{"compound": "orthorhombic niobium copper germanide (NbCu6Ge6)", "space_group": "Immm", "method": "ML-PBEsol", "predicted band gap [eV]": 0.00}
{"compound": "tetragonal magnesium titanium cobalt hydride (Mg2Ti9Co2H5)", "space_group": "P-4", "method": "ML-r2SCAN", "predicted band gap [eV]": 0.00}